Machine-learning estimates, not calculations

A $\mathrm{Si_{Hf}}$-$\mathrm{Cr_{i}}$ pair in monoclinic HfO$_{2}$ [P2$_{1}$/c] was studied in ML-predicted HSE06 (remark: shallow levels aren't counted), where its trap level E$_{t}$ − E$_{v}$ (3+/2+) equals 2.19 eV.
B on Si's site next to interstitial Cr in zinc-blende SiGe [F-43m] (an ordered alloy) was studied in ML-estimated HSE06, where its binding energy of the complex (E$_{F}$ at the VBM, positive means attraction) equals 0.87 eV.
Within ML-HSE06, a $\mathrm{I_{As}}$-$\mathrm{Y_{Ga}}$ pair in CuAu-I ordered In$_{0.5}$Ga$_{0.5}$As (modeled as an ordered alloy) is found to have a binding energy of the complex ($\mathrm{I_{As}}^{2+}$ + $\mathrm{Y_{Ga}}^{0}$ ⇌ ($\mathrm{I_{As}}$–$\mathrm{Y_{Ga}}$)$^{2+}$, positive means attraction) of 0.1 eV.
Within ML-estimated HSE06, F on O's site next to Mn on Al's site in α-Al2O3 [R-3c] (remark: shallow levels aren't counted) is found to have a trap level E$_{t}$ − E$_{v}$ (2+/+) of 1.68 eV.
Ag on C's site next to interstitial Ni in 4H-SiC [P63mc] was studied in ML-HSE06, where its binding energy of the complex (E$_{F}$ at the CBM, positive means attraction) equals 0.75 eV.
A $\mathrm{Na_{Zr}}$-$\mathrm{Si_{Zr}}$ pair in monoclinic ZrO$_{2}$ was studied in ML-HSE06 (remark: shallow levels aren't counted), where its trap level E$_{t}$ − E$_{v}$ (-/3-) equals 1.83 eV.
A $\mathrm{Mo_{B}}$-$\mathrm{F_{i}}$ pair in c-BAs was studied in estimated HSE06, where its binding energy of the complex ($\mathrm{Mo_{B}}^{+}$ + $\mathrm{F_{i}}^{+}$ ⇌ ($\mathrm{Mo_{B}}$–$\mathrm{F_{i}}$)$^{2+}$, positive means attraction) equals 1.43 eV.
Within surrogate r2SCAN, Lu migration by the interstitial mechanism in Ge [Fd-3m] (diamond-cubic, charge +1) is found to have a migration barrier of 1.48 eV.